Estimates, from a fitted model

For each compound: ML-estimated Debye temperature [K]; ML-estimated total thermal conductivity [W m⁻¹ K⁻¹]
Ta2V3.25Si0.75 (P6_3/mmc): 389 11.9
CuRhSe4Zn2: 232 2.96
Mn3NPb: 297 6.0
Dy0.9Ho0.1: 176 7.7
CaCo4P12: 618 8.6
Al20Ge4Se: 408 23.4
Al2C4Li6O16S: 560 2.30
SeGe3: 234 6.8